Surrogate-model predictions

Compound	Space group	Case	Theory	Remark	Result
4H-SiC	P63mc	single C atom replacing Si directly beside the Y-on-C substitution	ML-HSE06	-	binding energy (positive if they attract) (C_Si(0) + Y_C(0) → C_Si–Y_C(0)) 2.48 eV
tetragonal ZrO2	-	Fe_Zr + V_Zr complex carrying total charge 0	ML-predicted HSE06	-	rate-limiting migration barrier 3.13 eV
wurtzite AlN	P63mc	Mg occupying one Al site directly beside the Ag-on-Al substitution	ML-HSE06	-	binding energy of the neutral pair 0.43 eV
crystalline InGaZnO4, with Ga and Zn ordered in rows	-	complex of Ga occupying one Zn site and a single Ti atom replacing Zn at nearest-neighbour separation	ML-HSE06	-	neutral complex dissociation energy -0.66 eV
h-BN	P63/mmc	C_B-Hf_B complex	ML-HSE06	-	charge-conserving binding energy for C_B(+1) + Hf_B(+1) → C_B–Hf_B(+2) -0.39 eV
monoclinic HfO2	P21/c	nearest-neighbour configuration of the Be_Hf substitutional defect and a single Zr atom replacing Hf	ML-estimated HSE06	-	binding energy (positive if they attract) (Fermi level at the conduction band's bottom) 0.02 eV
bixbyite In2O3	Ia-3	Y on In's site next to interstitial F	surrogate HSE06	shallow levels aren't counted	transition level for +1/0 relative to the VBM 0.16 eV
zinc-blende ZnSe	-	Mg on Zn's site next to Zr on Zn's site	ML-estimated HSE06	shallow levels aren't counted	+1/0 transition level relative to the CBM (downward) 0.5 eV